All results below come from a machine-learned surrogate that estimates what the named method would give; none is a calculation or measurement. Some random noise has been added.

ML-estimated HSE06 hybrid DFT puts the binding energy of the complex (positive = bound) for neutral pair from neutral constituents for a Cl–Ru defect pair (Cl_i–Ru_i) in diamond cubic elemental silicon (Fd-3m) at 0.6 eV.
ML-estimated HSE06 hybrid DFT overall cluster binding energy (all species neutral, positive when more stable than the fully separated parts) for the vacancy-dopant cluster BSn2V in α-germanium: 1.1 eV.
Entry for the Hf_i defect added to a vacancy with one Te on neighbouring lattice sites in diamond cubic Si (Fd-3m) (remark: all defects neutral): ML-estimated HSE06 hybrid DFT incremental interstitial binding energy = 3.0 eV.
This section concerns the defect in elemental silicon made by adding an extra vanadium atom between lattice sites to a vacant site bordered by three N in substitutional positions, whose neutral-interstitial binding energy in ML-estimated HSE06 hybrid DFT is about 1.6 eV.
The predicted E_b (positive = bound) for neutral defects for the (Br_Si–Ag_Ge) defect complex in zinc-blende Si₀.₅Ge₀.₅ (ordered alloy phase), using ML-estimated HSE06 hybrid DFT, is 2.2 eV.
